ML estimates for possibly hypothetical materials (not first-principles results).

compound	symmetry	system	method	remark	result
Ca2RaWO6	I4/m	-	ML-r2SCAN	-	effective mass of a hole (m*_h) 3 mₑ
CaNb2O6(100) (Pbcn) contacted by RuO2(110) (P42/mnm)	-	-	ML-r2SCAN+rVV10 with HSE06 band edges	this method failed a lab check	Schottky barrier height for electrons 3.5 eV
YTi2Ga2	I4/mmm	-	ML-r2SCAN	-	Drude plasma frequency 3.0 eV
BiRh3O6	Cmmm	(010)-oriented surface	ML-r2SCAN	-	vacuum work function 4.2 eV
Mg9ScIn12Pt	Pm-3m	-	ML-r2SCAN+rVV10	-	shear modulus μ 18 GPa
BaMgSn2Se6	I4/mcm	neutral vacant Sn site, μ_Sn at the Sn-rich limit	ML-r2SCAN	-	energy of formation 2.6 eV
Hf5Sn3O	P63/mcm	(0001) surface	ML-RPBE	-	RPBE adsorption energy of CO -2.4 eV
Al(001) on TiN(110) (rock salt structure)	-	-	ML-r2SCAN+rVV10	this method failed a lab check	work of separation (WoS) 2.6 J/m^2
La8P3NSe4	R-3m	-	ML-r2SCAN+rVV10	-	shear modulus μ 45 GPa
ScSbSe3	P21/m	-	ML-GW (G₀W₀@HSE06)	-	predicted band-gap energy 1.5 eV
ScZn11Ga	Imm2	(010)-oriented surface	ML-r2SCAN	-	surface energy per unit area 1.0 J/m^2
SrPbO3 (strontium metaplumbate)	C2/c	vacant O site	ML-r2SCAN with HSE06 band edges	further charges may be stable	(0/1+) defect level above the top of the valence band 1.5 eV
C2H2K2N8O5	Pnna	(101)-oriented surface	ML-r2SCAN	-	ΔE_ads(OH) at the r²SCAN level 1.4 eV
MnPd7As2	I4/mmm	-	ML-r2SCAN	-	electrical resistivity at 300 K 17 micro-ohm cm
BaTbAgS3	C2/m	-	ML-r2SCAN+rVV10	-	effective mass of a hole (m*_h) 0.7 mₑ
amorphous Si0.68Sc0.14La0.09Mg0.09O1.24N0.37	-	-	ML-r2SCAN	a learned potential made the glass	energy of formation -2.6 eV/atom